Estimates, from a fitted model

For each compound: ML-estimated bandgap [electron-volts]; ML-estimated heat of formation [eV/atom]; ML-estimated total thermal conductivity [W m⁻¹ K⁻¹]; ML-estimated volume per atom [Å³ per atom]
SnInTlS₄: 2.00 -0.58 0.77 26.3
AgZn₂Al₄YTe₁₀: 1.52 -0.68 0.91 30.1
MnO3: 1.10 -1.03 5.00 13.31
MnCl: 3.01 -1.04 2.65 21.0
SmP66: 0.85 -0.06 9.1 20.7
FeAl₂Tb₈Sb₂S₁₉: 1.43 -1.74 0.91 21.4
GaTl₂AlSe₄: 1.72 -0.73 0.56 26.3
Fe₂AsSe₂: 0.58 -0.35 3.16 17.40
PtS₇Ta₂: 0.83 -0.85 10.7 19.54
Ga2(CN2)3: 4.08 -0.01 5.5 13.90
NbSn₀.₇Si₀.₃Ir: 0.86 -0.62 7.7 18.50
CdAuNaSe₃: 1.45 -0.54 0.61 25.3
K2Ga2SiS6: 3.60 -1.19 1.21 24.7
CsYS2: 3.89 -2.17 2.26 28.8
HgLiAgGeTe₄: 0.47 -0.30 0.61 29.8
Ba0.68Ge0.32Se [Pnma]: 2.12 -1.66 0.76 31.4